Machine-learning estimates, not calculations

| compound | method | remark | work of separation per unit area [J m⁻²] |
|---|---|---|---|
| PdAs2(100) with a Ti2GaN(0001) overlayer | ML-r²SCAN+rVV10 | - | 3.83 |
| Pm-3m Ti3AlN(111) on P63/mmc MoS2(0001) | ML-r²SCAN+rVV10 | this method failed a lab check: work of separation | 1.54 |